Output of a DFT surrogate for possibly hypothetical materials:

Au2RhTi3S8 (R-3m) / ML-r2SCAN / elastic stiffness C33 144 GPa
orthorhombic Ca3Zn8Al3 (Immm) / ML-r2SCAN / imaginary part of the interband dielectric function at 1 eV 51